Machine-learning estimates, not calculations

{"formula": "beta-silicon nitride", "case": "Sc_Si-O_N associate", "xc": "ML-HSE06", "binding energy (positive if they attract) (Fermi level at the conduction band's bottom) [eV]": -1}
{"formula": "HfZrO₄ (HZO)", "sg": "Pc", "case": "Ga_Zr-F_O associate, ordered alloy structure", "xc": "ML-estimated HSE06", "remark": "shallow levels aren't counted", "transition level above valence band (0/-2) [eV]": 5.03}